Surrogate-model predictions for materials that may not exist (not simulated directly).

formula & space group & method & remark & highest zone-center phonon frequency [cm⁻¹] \\
\hline
CdMnP & Pnma & ML-r2SCAN meta-GGA & without LO-TO splitting & 318 \\
ZnSiN2 & Pna21 & ML-r2SCAN meta-GGA & without LO-TO splitting & 927 \\
Ba$_{5}$Co$_{5}$O$_{13}$F & #9 & ML-r2SCAN+U & without LO-TO splitting & 717 \\
Ca$_{2}$Ta$_{2}$Se$_{7}$ & #98 & ML-HSE06 hybrid DFT & without LO-TO splitting & 302 \\
Sr$_{28}$CdAs$_{28}$At$_{2}$Pb$_{7}$ & #176 & ML-r2SCAN meta-GGA & without LO-TO splitting & 228 \\
MgGeTeO6 & P21 & ML-r2SCAN meta-GGA & without LO-TO splitting & 790 \\
CsKZn$_{2}$Sb$_{2}$Te$_{6}$ & #11 & ML-r2SCAN+rVV10 & without LO-TO splitting & 208 \\
Sr$_{28}$MgAl$_{2}$Sb$_{14}$Se$_{11}$ & #8 & ML-r2SCAN+rVV10 & without LO-TO splitting & 274 \\
Pd$_{3}$P$_{4}$S$_{2}$ & #61 & ML-r2SCAN+rVV10 & without LO-TO splitting & 536 \\
SrLi$_{2}$P$_{3}$Ir$_{3}$S$_{5}$ & #14 & ML-r2SCAN meta-GGA & without LO-TO splitting & 565 \\
Ba3ZrSb3I3O8 & P1 & ML-r2SCAN meta-GGA & without LO-TO splitting & 755 \\
CaCoSbO6 & P-31c & ML-r2SCAN meta-GGA & without LO-TO splitting & 687 \\